All values below are estimates from a machine-learned model of what the named method would give, not calculations or measurements. Some random noise has been added.

The predicted relaxed work of adhesion for Rh(111)/IrO$_{2}$(110) with 0.40 ML of N between film and substrate (remark: this method has passed no lab check, and failed one on pairs that react), using ML-predicted r2SCAN+rVV10, is 1.6 J m-2.
Using ML-predicted r2SCAN+rVV10, we find that the relaxed film-substrate work of separation for Pt(001)/Sr-terminated SrHfO$_{3}$(101) with 1.2e15 atoms/cm² of Ti between film and substrate (remark: this method failed a lab check: a work of adhesion's change between two substrates) is 1.8 J m-2.
ML-predicted DFT (r2SCAN) relaxed work of separation (impurity left on the energetically preferred surface) for the Sn(100)/ZrSiO$_{4}$(101) boundary decorated with a sheet density of 1.1e15 F atoms per cm² (remark: not checked against measurements): 1.6 J m-2.
Entry for the Os(0001)/CaF$_{2}$(111) interface after the addition of H at 0.31 monolayer coverage (remark: this method failed a lab check: a work of adhesion's change between two substrates): ML-predicted r2SCAN+rVV10 relaxed separation energy per unit area = about 0.54 J m-2.
The relaxed film-substrate work of separation that ML-predicted r2SCAN+rVV10 assigns to Ti-terminated TiB$_{2}$(0001) coated with Sr(001), with Cr impurities at 9.0e14 cm⁻² at the boundary (remark: this method has passed no lab check, and failed one on pairs that react) is about 1.6 J m-2.
For rock salt-structured TaN(001) covered first with 0.88 ML of C and then with Ag(111) (remark: not checked against measurements), we find the ML-predicted DFT (r2SCAN) relaxed work of adhesion to be 1.04 J m-2.
Method: ML-predicted r2SCAN+rVV10; property: relaxed work of separation; structure: an interface holding H at an areal density of 9.4 nm^-2 between K(110) and LaB$_{6}$(111) (remark: this method has passed no lab check, and failed one on pairs that react); value: 0.99 J m-2.
At the ML-predicted r2SCAN+rVV10 level, the interfacial work of separation for CuAu(101)/LiF(001) with an amount of Cr equivalent to 0.25 ML between film and substrate (remark: this method failed a lab check: a work of adhesion's change between two substrates) is 0.9 J m-2.
Question: For Cu(111)/RuO$_{2}$(110) with Si at 0.53 monolayer coverage between film and substrate (remark: not checked against measurements), what is the separation energy per unit area (after relaxation, impurity kept on the side that minimizes the energy) in ML-predicted DFT (r2SCAN)? Answer: about 2.4 J m-2.
For Cu(111) on MgB$_{2}$(10$\bar{1}$1) with 7.4 atoms of B per square nanometre between them (remark: this method has passed no lab check, and failed one on pairs that react), the relaxed separation energy per unit area at the ML-predicted r2SCAN+rVV10 level of theory is 2.8 J m-2.
Applied to the Sb(0001)/S-terminated Ti$_{2}$SC(0001) interface after the addition of P at 3.8 atoms per nm² (remark: not checked against measurements), ML-predicted DFT (r2SCAN) gives the separation energy per unit area (after relaxation, impurity kept on the side that minimizes the energy) as about 0.04 J m-2.
The ML-predicted DFT (r2SCAN) data give the interfacial work of separation for an interface holding an amount of C equivalent to 1.40 ML between Sc(0001) and Si$_{2}$N$_{2}$O(110) (remark: not checked against measurements) as 0.99 J m-2.
Checked the ML-predicted r2SCAN+rVV10 separation energy per unit area (after relaxation, impurity kept on the side that minimizes the energy) for the Cu(001)/CaF$_{2}$(111) junction incorporating O at 3.9 atoms per nm² (remark: this method failed a lab check: a work of adhesion's change between two substrates) and got 0.59 J m-2.
The relaxed film-substrate work of separation that ML-predicted DFT (r2SCAN) assigns to an interface holding 11.7 atoms of Al per square nanometre between TiAl(101) and TaB(111) (remark: not checked against measurements) is 2.9 J m-2.
[ML-predicted r2SCAN+rVV10] The relaxed work of separation for the Pt(111)/B-terminated ReB$_{2}$(0001) boundary decorated with an amount of O equivalent to 1/4 ML (remark: this method has passed no lab check, and failed one on pairs that react) is 1.71 J m-2.
The work of adhesion (energy per area to part the interface into relaxed surfaces, leaving the impurity where the energy is lower) for the Ta(110)/Sc$_{2}$O$_{3}$(110) junction incorporating 4.4 atoms/nm² of B (remark: not checked against measurements), according to ML-predicted DFT (r2SCAN), is 1.7 J m-2.
[ML-predicted DFT (r2SCAN)] The work of separation (relaxed separated slabs minus the joined interface, per unit area, with the impurity on its preferred side) for Cu(111) on Ti$_{2}$N(111) with 7.8 atoms/nm² of Zr between them (remark: not checked against measurements) is 3.1 J m-2.
